Estimated by a model fitted to DFT

Pb₂ZrTiO₆(100) (I4mm) [perovskite (110)]/BaO(100) (Fm3̄m) interface / surrogate r2SCAN+rVV10 / work per unit area to separate the interface into two free surfaces 0.96 J/m^2
Hf(0001) (P6₃/mmc)/IrSi(101) (Pnma) interface / surrogate r2SCAN+rVV10 / work per unit area to separate the interface into two free surfaces 4.7 J/m^2
Fm-3m Au(111) on P-3m1 La2O3(01-11) / surrogate r2SCAN+rVV10 (remark: this method failed a lab check: work of separation) / work per unit area to separate the interface into two free surfaces 0.92 J/m^2
P4/mbm Hf3Ge2(111) on Pm-3m ScPt(110) / surrogate r2SCAN+rVV10 / work per unit area to separate the interface into two free surfaces 2.84 J/m^2
W₂C(111) (Pbcn)/MoO₂(001) (P4₂/mnm) interface / surrogate r2SCAN+rVV10 / work per unit area to separate the interface into two free surfaces 2.96 J/m^2
MoB(001) (I4₁/amd)/CrB(111) (Cmcm) interface / surrogate r2SCAN+rVV10 / work per unit area to separate the interface into two free surfaces 4.79 J/m^2
I41/amd Sn(110) on P6/mmm YCu5(10-10) / surrogate r2SCAN+rVV10 / work per unit area to separate the interface into two free surfaces 2.31 J/m^2
Ba₂CaWO₆(112) (I4/m)/GaAs(110) (F4̄3m) interface / surrogate r2SCAN+rVV10 / work per unit area to separate the interface into two free surfaces 0.95 J/m^2
Ti-terminated Ti₂GaC(0001) with a CuPd(110) overlayer / surrogate r2SCAN+rVV10 (remark: this method has passed no lab check, and failed one on pairs that react) / reversible work per unit area to separate the interface into two free surfaces 4.73 J/m^2
Ir₂P(100) (Fm3̄m)/NbO(100) (Pm3̄m) interface / surrogate r2SCAN+rVV10 / work per unit area to separate the interface into two free surfaces 5.63 J/m^2
Fddd Sc2Se3(001) on F-43m CuCl(110) / surrogate r2SCAN+rVV10 / work per unit area to separate the interface into two free surfaces 0.91 J/m^2
BaNiO₃(112̄0) (P6₃/mmc)/CdAs₂O₆(101̄0) (P3̄1m) interface / surrogate r2SCAN+rVV10 / work per unit area to separate the interface into two free surfaces 1.19 J/m^2
MoB(001) (I4₁/amd)/Ca₃VN₃(001) (Cmcm) interface / surrogate r2SCAN+rVV10 (remark: this method failed a lab check: work of separation) / work per unit area to separate the interface into two free surfaces 2.36 J/m^2
LaB₆(111) (Pm3̄m)/SrCO₃(001) (Pnma) interface / surrogate r2SCAN+rVV10 (remark: this method failed a lab check: work of separation) / work per unit area to separate the interface into two free surfaces 0.85 J/m^2
I4/mmm K2HgO2(001) on Pnma BaCeO3(010) / surrogate r2SCAN+rVV10 / work per unit area to separate the interface into two free surfaces 0.83 J/m^2
V₅Si₃(110) (I4/mcm)/BeO(112̄0) (P6₃mc) interface / surrogate r2SCAN+rVV10 (remark: this method failed a lab check: work of separation) / work per unit area to separate the interface into two free surfaces 1.52 J/m^2
HfW₂(110) (Fd3̄m)/Li₃Sb(110) (Fm3̄m) interface / surrogate r2SCAN+rVV10 (remark: this method failed a lab check: work of separation) / work per unit area to separate the interface into two free surfaces 2.11 J/m^2
TaO₂(110) (P4₂/mnm)/TiAl₃(112) (I4/mmm) interface / surrogate r2SCAN+rVV10 / work per unit area to separate the interface into two free surfaces 1.91 J/m^2
Pmmn Cu3Sn(100) on P-3m1 ZrTe2(0001) / surrogate r2SCAN+rVV10 / work per unit area to separate the interface into two free surfaces 0.51 J/m^2
Ni₂Si(101) (Pnma)/BAs(110) (F4̄3m) interface / surrogate r2SCAN+rVV10 (remark: this method failed a lab check: work of separation) / work per unit area to separate the interface into two free surfaces 2.11 J/m^2
P63/mmc Ti3Al(0001) on Im-3m Na(111) / surrogate r2SCAN+rVV10 / work per unit area to separate the interface into two free surfaces 1.26 J/m^2
Pm-3m VTc(110) on Fm-3m Al(111) / surrogate r2SCAN+rVV10 / work per unit area to separate the interface into two free surfaces 4.44 J/m^2
Ti₂C(110) (Fd3̄m)/PtGe₂(010) (Pnnm) interface / surrogate r2SCAN+rVV10 / work per unit area to separate the interface into two free surfaces 3.65 J/m^2
Co₂MnSi(111) (Fm3̄m)/RbSmO₂(101̄4) (R3̄m) interface / surrogate r2SCAN+rVV10 (remark: this method failed a lab check: work of separation) / work per unit area to separate the interface into two free surfaces 1.55 J/m^2